# Output of a DFT surrogate for known or invented materials (not simulated directly)

Compound	Space group	Case	Functional	Remark	Result
Hg1 S4 Zn3	P-43m, no. 215	mercury-site magnesium, at the defect's most favorable μ limit	ML-r2SCAN+rVV10 with HSE06 band edges	further charges may be stable	E_form at the VBM (q = +1) 0.39 eV
LaCo8Si5	I4/mcm	-	ML-r2SCAN meta-GGA	-	magnetic moment per atom 0.406 Bohr magnetons per atom
Hf3 Rh1 Sr1	I4mm, no. 107	-	ML-r2SCAN meta-GGA	-	phonon free energy F_ph(200 K) -14.3 meV/atom
LiHTeO4	Pc	-	ML-r2SCAN+SOC	-	spin-splitting strength α in the conduction band 0.0796 eV Å
CaAgAs (10-10)/GaAs (110)	-	-	ML-r2SCAN+rVV10 with HSE06 band edges	-	conduction-band offset (film minus the substrate) -0.54 eV
Mg1 O10 P2 V2	Fdd2, no. 43	-	ML-r2SCAN+U shifted to the HSE06 gap	-	RI (long-wavelength limit) 1.88
As15 Ba4 Cu5 Ge1 K4 Ni11	P1, no. 1	-	ML-r2SCAN meta-GGA	-	magnetic moment per atom 0.001 Bohr magnetons per atom
Ca3 Ge3 Pd1	C2/m, no. 12	-	ML-r2SCAN meta-GGA	-	plasma frequency along the direction where it is highest 3.79 eV